Rough figures, taken from calculations and perturbed at random

compound & symmetry & system & method & remark & result \\
\hline
bixbyite yttrium oxide & - & V_{O}-mediated Cl_{O} diffusion, q = +3 & approximate r2SCAN & - & migration barrier (in all three dimensions) 1.75 eV \\
ZrO2 & P21/c & Ag migration by the interstitial mechanism, monoclinic, charge +1 & approximate r2SCAN & - & migration barrier (in all three dimensions) 2.26 eV \\
rhombohedral lanthanum aluminate & - & gold diffusing interstitially, q = -1 & approximate r2SCAN & - & migration barrier (within the (1 -1 2) plane) 1.11 eV \\
WSe2 & P63/mmc & O migration by the vacancy mechanism, bulk 2H, on Se's site, paired with a vacancy of Se, charge 0 & approximate r2SCAN & - & migration barrier (within the (0 0 1) plane) 3.69 eV \\
tetragonal strontium titanate & - & beryllium diffusing interstitially, q = +2 & approximate HSE06 & - & migration barrier (in all three dimensions) 1.15 eV \\
Al2O3 & R-3c & As migration by the interstitial mechanism, corundum, charge -1 & approximate r2SCAN & - & migration barrier (in all three dimensions) 1.31 eV \\
YF3 & Pnma & W migration by the interstitial mechanism, orthorhombic, charge +2, unpaired electrons: 2 & approximate HSE06 & - & migration barrier (along [0 1 0]) 1.33 eV \\
monoclinic hafnium oxide & - & carbon diffusing interstitially, q = +4 & approximate r2SCAN & - & migration barrier (along [0 0 1]) 0.9 eV \\
fcc copper & - & vacancy-mediated vanadium diffusion on the copper sublattice & approximate r2SCAN & - & migration barrier (in all three dimensions) 0.7 eV \\
tetragonal tin monoxide & - & aluminum diffusing interstitially, q = +3 & approximate r2SCAN & The lowest form's or the saddle's largest moves, in the smaller cell and then in HSE06, add up to over 0.8 Å, so HSE06's value is less sure & migration barrier (within the (0 0 1) plane) 1.85 eV \\
C & Fd-3m & Br migration by the interstitial mechanism, diamond-cubic, charge +1 & approximate r2SCAN & - & migration barrier (in all three dimensions) 5.8 eV \\
ordered crystalline IGZO & - & sulfur diffusing interstitially, q = 0 & approximate HSE06 & - & migration barrier (along [0 1 0]) 0.41 eV \\
fluorite-type calcium fluoride & - & lithium diffusing interstitially, q = +1 & approximate HSE06 & - & migration barrier (in all three dimensions) 1.32 eV \\
zincblende boron nitride & - & phosphorus diffusing interstitially, q = +1 & approximate r2SCAN & At the highest saddle the closed shell isn't the lowest electronic state & migration barrier (in all three dimensions) 3.93 eV \\
β-silicon nitride & - & antimony diffusing interstitially, q = +1 & approximate HSE06 & - & migration barrier (along [0 0 1]) 0.01 eV \\